Machine-learning estimates for known or invented materials

formula & space group & method & resistivity times mean free path along best axis [×10⁻¹⁶ Ω m²] \\
\hline
LiFe2NiMo & Cmmm & ML-r²SCAN & 11.3 \\
MgGa$_{5}$Cu$_{2}$Ni$_{5}$W$_{4}$ & P2$_{1}$/c & ML-r²SCAN & 14.2 \\
RhGe$_{2}$Sn$_{4}$ & C2/m & ML-r²SCAN & 14.5 \\
In$_{3}$Ni$_{7}$Ag$_{14}$S$_{48}$ & R$\bar{3}$m & ML-r²SCAN+rVV10 & 60.3 \\
Ca$_{2}$RuZr$_{2}$ & C2/m & ML-r²SCAN+rVV10 & 17.1 \\
SrIn5Ga2 & Immm & ML-r²SCAN & 14.1 \\
Y6Ir2In & Immm & ML-r²SCAN & 32.3 \\
RhTaAsO & R-3m & ML-r²SCAN & 16.0 \\
Sr$_{2}$Ti$_{6}$Bi$_{2}$IrPt$_{2}$ & P$\bar{6}$2m & ML-r²SCAN & 20.7 \\
Hf$_{4}$MgTa$_{3}$P$_{4}$Pd$_{4}$Ru & Cmmm & ML-r²SCAN & 16.3 \\
TiPt$_{6}$Zn$_{6}$ & Immm & ML-r²SCAN & 13.1 \\
Nb$_{5}$GaSn$_{3}$ & P6$_{3}$/mcm & ML-r²SCAN & 18.5 \\
CaGe & Cmcm & ML-r²SCAN & 18.6 \\
Ag$_{37}$Bi$_{2}$ & P$\bar{3}$ & ML-r²SCAN & 16.3 \\
Ba2Pd4Sn3Ge & P-4m2 & ML-r²SCAN & 11.9 \\
Ta$_{18}$In$_{5}$Sn$_{3}$Pd$_{14}$ & P3m1 & ML-r²SCAN & 18.5 \\
TaFeRuAl & Pmmm & ML-r²SCAN & 63.7 \\
BaScZn$_{4}$ & P6/mmm & ML-r²SCAN & 14.6 \\
Zr3Pt2 & R-3 & ML-r²SCAN & 19.2 \\
Ca$_{2}$Cu$_{3}$B$_{6}$ & Cmmm & ML-r²SCAN & 12.0 \\
Ti$_{5}$Mo$_{4}$Rh & P4/mmm & ML-r²SCAN & 5.46 \\
LaPt$_{3}$Ga$_{2}$ & C2/m & ML-r²SCAN & 16.4 \\
FMo2Fe5Co5 & P-1 & ML-r²SCAN & 14.3 \\
Y$_{4}$Rh$_{3}$Si & P4/mmm & ML-r²SCAN & 15.2 \\
CaGa$_{5}$Zn$_{4}$ & P4/mmm & ML-r²SCAN & 8.7 \\
ordered MgTa$_{1.75}$Nb$_{0.25}$C$_{3}$ & P$\bar{3}$m1 & ML-r²SCAN & 21.5 \\
Y$_{3}$ScSe$_{4}$ & Cmmm & ML-r²SCAN & 11.1 \\
Y5Pd2N2 & Cmce & ML-r²SCAN+rVV10 & 21.7 \\
La$_{3}$VCo$_{3}$Sn$_{2}$ & P$\bar{6}$2m & ML-r²SCAN & 22.4 \\
Al2AgIn & P4/mmm & ML-r²SCAN & 7.5 \\
CuAu2Bi3 & Cmmm & ML-r²SCAN & 10.4 \\
Ag2Ir5Rh5SN & P4/mmm & ML-r²SCAN & 6.86 \\